## single-layer ZrS2/NiSi2(111) interface
ML-r2SCAN+rVV10 with HSE06 band edges results
remark: this method failed a lab check
electron barrier height: 0.4 eV

## single-layer ZrNCl/ZrTe2 interface
ML-r2SCAN+rVV10 with HSE06 band edges results
remark: this method failed a lab check
electron barrier height: 0.4 eV

## monolayer WS2 on ZrSiTe
ML-r2SCAN+rVV10 with HSE06 band edges results
remark: this method failed a lab check
electron barrier height: 1.1 eV

## single-layer PdS2/Cr(110) interface
ML-r2SCAN+rVV10 with HSE06 band edges results
remark: this method failed a lab check
electron barrier height: 1.1 eV

## single-layer PtS2/VTe2 interface
ML-r2SCAN+rVV10 with HSE06 band edges results
remark: this method failed a lab check
electron barrier height: 0.7 eV

## monolayer Bi2Te3 on Re(0001)
ML-r2SCAN+rVV10 with HSE06 band edges results
remark: this method failed a lab check
electron barrier height: -0.8 eV

## single-layer BiOI/Zr(0001) interface
ML-r2SCAN+rVV10 with HSE06 band edges results
remark: this method failed a lab check
electron barrier height: -0.7 eV

## single-layer HfSe2/HfN(100) interface
ML-r2SCAN+rVV10 with HSE06 band edges results
remark: this method failed a lab check
electron barrier height: 0.1 eV